Approximate values from a learned model (not first-principles results)

Calculations on an amorphous SiO2–HfO2 dielectric stack incorporating a layer of B–Ti–O with cation fractions of 50% B and 50% Ti with ML-DFT (r2SCAN) (remark: a learned potential made the glass; this method failed a lab check; the HfO2 is largely crystalline) yield a threshold voltage shift ΔV_th of -0.112 V.